Estimates for ideal, clean interfaces

Task: estimate the estimated r2SCAN+rVV10 result for rhombohedral Y2C(0001)/tetragonal Zr2Ni(101).
Answer: ideal work of separation 2.31 J m⁻²